Machine-learning estimates, not calculations

We ran surrogate r2SCAN+rVV10 on P-3m1 TiTe2(0001) on I4/mcm Fe2B(101) and found that its work of separation W_sep is 1.19 J/m².